Approximate values from a learned model for known or invented materials (not simulated directly):

| compound | space group | theory | estimated E<sub>gap</sub> [eV] |
|---|---|---|---|
| orthorhombic Ru<sub>2</sub>AuAgSe<sub>5</sub> | No. 29 | ML-r2SCAN+rVV10 | 0.00 |
| monoclinic V<sub>2</sub>Rb<sub>4</sub>O<sub>7</sub> | No. 12 | ML-DFT-r2SCAN | 3.89 |